Neural-network predictions

When Eu3Sc2In2PdSe11 [Fdd2] is calculated with ML-r2SCAN+rVV10, the ε″(633 nm) is 2.8.
We ran ML-DFT (r2SCAN) on Ca4Zr3O10 (calcium zirconium oxide) [P21/c] and found that its average volume per atom is 13.2 Å3/atom.
When Si12H7N3ClF [Pm] is calculated with ML-r2SCAN+rVV10 shifted to the HSE06 gap, the refractive index at a wavelength of 589 nm is 2.61.
We ran ML-r2SCAN+rVV10 on Fe16TeSe7S8 [P2/c] and found that its imaginary part of the interband dielectric function at 2 eV is 14.7.
We ran ML-DFT (r2SCAN) on Pd5Al2Au intermetallic [P63/mmc] and found that its average volume per atom is 14.9 Å3/atom.
When arsenic-site carbon in SiAs [C2/m] (in the growth that favours it most) is calculated with ML-r2SCAN+rVV10 with HSE06 band edges (remark: further charges may be stable), the energy of formation for net charge -1 with the electron chemical potential at the VBM is 2.56 eV.
When Ca2SbVO6 [P21/c] is calculated with ML-r2SCAN+U and HSE06, the largest ωLO among the polar modes is 745 cm^-1.
When yttrium-site zirconium in Y2Ge2O7 [Fd-3m] (in the growth that favours it most) is calculated with ML-r2SCAN with HSE06 band edges (remark: further charges may be stable), the energy of formation for net charge +1 with the electron chemical potential at the VBM is -2.77 eV.
When Ti2Zn3Ga2Cu2Pd4 [P4/mmm] is calculated with ML-DFT (r2SCAN), the C_abs/V of a small sphere in water (400–700 nm) is 16.1 μm²/μm³.
We ran ML-hybrid DFT (HSE06) on tellurium-site fluorine in La4Pd2ThTe8 (lanthanum palladium thorium telluride) [P2] (remark: further charges may be stable) and found that its donor ionization energy (+/0) is 0.00 eV.
We ran ML-r2SCAN+rVV10 on RaSr5Te6 (radium strontium telluride) [C2/m] and found that its pressure derivative of the band gap is -67 meV/GPa.
We ran ML-r2SCAN shifted to the HSE06 gap + SOC on PbYInI6 [P-31c] and found that its limiting efficiency of a 0.5-micrometre-thick solar cell based on the direct absorption spectrum is 10.1 %.
When CdIn2Bi2Te3O4 [C2/c] (at 300 K) is calculated with ML-r2SCAN+rVV10, the ρc_v is 1.68 MJ/(m³ K).
When Rb2Li9Zn3Ag3Se10 [Pc] is calculated with ML-DFT (r2SCAN), the r2SCAN Eg w/o SOC is 1.94 eV.
We ran ML-DFT (r2SCAN) on La5Zn2Si (lanthanum zinc silicide) [I4/mcm] and found that its electrical resistivity times electron mean free path (ρ·λ) for transport along the best axis is 26.1 ×10⁻¹⁶ Ω m².
When La3Pd4 intermetallic [Cmcm] is calculated with ML-DFT (r2SCAN), the average volume per atom is 23.7 Å3/atom.
When NaBaScCl6 (sodium barium scandium chloride) [P-31c] is calculated with ML-r2SCAN+rVV10 shifted to the HSE06 gap, the Δn(λ → ∞) is 0.0042.
We ran ML-DFT (r2SCAN) on Ti2NbP2 (titanium niobium phosphide) [P4/mbm] and found that its lightness in the CIE L*a*b* color space is 76.8.
When In24As3P [P2/m] is calculated with ML-DFT (r2SCAN), the average volume per atom is 26.8 Å3/atom.
We ran ML-DFT (r2SCAN) on Sc3Ru2In3 intermetallic [P-62m] and found that its Poisson's ratio is 0.318.
We ran ML-DFT (r2SCAN) on amorphous Ti57Si43 (remark: a learned potential made the glass) and found that its mean number of nearest neighbours is 11.8.
When Zn3LaAu2 intermetallic [R3m] is calculated with ML-DFT (r2SCAN), the cohesive energy is 3.00 eV atom⁻¹.
When Li3Sc3HfSe8 (lithium scandium hafnium selenide) [R-3m] is calculated with ML-DFT (r2SCAN), the estimated smallest direct gap is 1.32 eV.
We ran ML-DFT (r2SCAN) on LaAs4 (lanthanum arsenide) [P41212] and found that its electron-polaron mass m_pol is 1.01 mₑ.